| formula | functional | n-type SBH [eV] |
|---|---|---|
| BaO(001) with a TiN(001) overlayer | ML-r2SCAN+rVV10 with HSE06 band edges | 0.32 |
| Ca(111) on BN(110) (zinc blende structure) | ML-r2SCAN+rVV10 with HSE06 band edges | 2.20 |
| TiAl(101) on Ga2O3(0001) (corundum structure) | ML-r2SCAN+rVV10 with HSE06 band edges | 0.61 |
| AgMg(110) on Si3N4(0001) (β-silicon nitride structure) | ML-r2SCAN+rVV10 with HSE06 band edges | 3.55 |
| SrO(001) with a Sb(0001) overlayer | ML-r2SCAN+rVV10 with HSE06 band edges | 3.51 |
| Ni(111) on Sr2TiO4(001) (K2NiF4 structure) | ML-r2SCAN+rVV10 with HSE06 band edges | 0.77 |
| Be(0001) on BaO-ended BaSnO3(001) (cubic perovskite structure) | ML-r2SCAN+rVV10 with HSE06 band edges | -0.15 |
| Na2O(111) with an Au(001) overlayer | ML-r2SCAN+rVV10 with HSE06 band edges | 2.60 |